Estimates, from a fitted model

Columns: ML-estimated shear wave velocity [m/s]; ML-estimated enthalpy of formation from the elements [eV/atom]; ML-estimated Debye temperature [kelvins]
MoC: 5150, -0.19, 756
ZrFeC: 3838, -0.60, 521